crystal, method, remark, estimated Tauc gap [eV]
a-BaTeS (atomic ratio Ba:Te:S = 30:26:44), ML-r2SCAN with HSE06's shift, a learned potential made the glass; this method failed a lab check, 1.69
a-HfGeAsSe (atomic ratio Hf:Ge:As:Se = 41:10:21:28), ML-r2SCAN with HSE06's shift, a learned potential made the glass; this method failed a lab check, 2.15
a-SiTeSe (atomic ratio Si:Te:Se = 26:14:60), ML-r2SCAN with HSE06's shift, a learned potential made the glass; this method failed a lab check, 1.67
amorphous Hf59Ge19La13Y9 oxynitride with 41% N, ML-r2SCAN with HSE06's shift, a learned potential made the glass; this method failed a lab check, 3.49
a-HfSiTeSe (atomic ratio Hf:Si:Te:Se = 45:16:27:12), ML-r2SCAN with HSE06's shift, a learned potential made the glass; this method failed a lab check, 2.03
amorphous La54Si46 oxide, ML-r2SCAN with HSE06's shift, a learned potential made the glass; this method failed a lab check, 6.12
a-Al12.1Lu10.7P8.6Ti4.3O64.3, ML-r2SCAN with HSE06's shift, a learned potential made the glass; this method failed a lab check, 4.44
a-Zn12.4Si11.3Ta9.1La3.7O63.4, ML-r2SCAN with HSE06's shift, a learned potential made the glass; this method failed a lab check, 5.08
amorphous Zr35La35K15N15 oxide, ML-r2SCAN with HSE06's shift, a learned potential made the glass; this method failed a lab check, 4.26
a-Zr17.1Ti8.9Si5.8Sr2.4O65.9, ML-r2SCAN with HSE06's shift, a learned potential made the glass; this method failed a lab check, 4.48
amorphous Si35As65, ML-r2SCAN with HSE06's shift, a learned potential made the glass; this method failed a lab check, 1.34
a-GeSiTeSe (atomic ratio Ge:Si:Te:Se = 20:32:41:7), ML-r2SCAN with HSE06's shift, a learned potential made the glass; this method failed a lab check, 0.89
a-La26.8Zr9.1Hf1.9O62.2, ML-r2SCAN with HSE06's shift, a learned potential made the glass; this method failed a lab check, 5.11
"a-Zr–Ca–Ti–O–N (31.1 at.% Zr, 3.4 at.% Ca, 3.4 at.% Ti, 40.9 at.% O and 21.1 at.% N)", ML-r2SCAN with HSE06's shift, a learned potential made the glass; this method failed a lab check, 3.25
a-Hf14.9Al12.4Si8.1O64.6, ML-r2SCAN with HSE06's shift, a learned potential made the glass; this method failed a lab check, 5.88
a-AlMgSiAs (atomic ratio Al:Mg:Si:As = 27:5:50:18), ML-r2SCAN with HSE06's shift, a learned potential made the glass; this method failed a lab check, 1.72
a-Hf16.3Mg10.4Al5.9Nb4.4O63, ML-r2SCAN with HSE06's shift, a learned potential made the glass; this method failed a lab check, 4.59
a-W22.4Mg5.2O72.4, ML-r2SCAN with HSE06's shift, a learned potential made the glass; this method failed a lab check, 4.16
amorphous Sn54Mg31Ga15 oxide, ML-r2SCAN with HSE06's shift, a learned potential made the glass; this method failed a lab check, 2.76
amorphous B91Ni9 oxide, ML-r2SCAN with HSE06's shift, a learned potential made the glass; this method failed a lab check, 6.12
a-GeSeS (atomic ratio Ge:Se:S = 30:5:65), ML-r2SCAN with HSE06's shift, a learned potential made the glass; this method failed a lab check, 2.31
amorphous Si51B34V15 oxide, ML-r2SCAN with HSE06's shift, a learned potential made the glass; this method failed a lab check, 4.90
a-La21.4Si12.5Zr3O63.1, ML-r2SCAN with HSE06's shift, a learned potential made the glass; this method failed a lab check, 5.72
amorphous Sn87Ge13 oxide, ML-r2SCAN with HSE06's shift, a learned potential made the glass; this method failed a lab check, 2.27